Learned estimates of DFT results for possibly hypothetical materials:

With ML-r2SCAN, we obtain for the (001) surface of Y2Cu3Si (P21/m) a WF of 3.01 eV.

With ML-r2SCAN, we obtain for the (115) surface plane of orthorhombic Ga5 In5 Mn1 Ti4 (No. 69) a surface energy per unit area of 1.07 J/m^2.